Surrogate-model predictions for real and hypothetical materials (not first-principles results).

amorphous La2O3–B2O3–Y2O3–TiO2 (36.7 mol% La2O3, 26.6 mol% B2O3, 20.2 mol% Y2O3, 16.5 mol% TiO2) was studied in ML-r2SCAN+rVV10 (remark: a learned potential made the glass), where its Young's modulus equals 83 GPa.

LiAlO2 (100) with a Tl (0001) overlayer was studied in ML-r2SCAN+rVV10 with HSE06 band edges, where its electron barrier equals 2.02 eV.

Within an ML model of a dielectric-dependent hybrid+SOC, the Ag0.5K0.5NbO3/KNb0.75Ta0.25O3 heterojunction, pseudomorphic on LaScO3(001) (remark: this method failed a lab check) is found to have a hole barrier from the first layer into the second of 0.22 eV.

amorphous Sr14S86 (at.%) was studied in ML-r2SCAN+rVV10 (remark: a learned potential made the glass), where its Young's modulus equals 14.8 GPa.

The (110) facet of ZnIn3P4 (P-43m) was studied in ML-RPBE, where its adsorption energy of OH by RPBE equals -0.13 eV.

Ni3As4Pd (R3) was studied in ML-r2SCAN meta-GGA, where its resistivity at 300 K equals 30.2 μΩ cm.

a cubic CdTe (110)/cubic Ca (100) junction was studied in ML-r2SCAN+rVV10 (remark: this method failed a lab check), where its work of separation equals 1.64 J/m².

Within ML-r2SCAN meta-GGA, Co5Sn4Pt16Rh15 (Cmmm) is found to have an energy of formation of -0.17 eV per atom.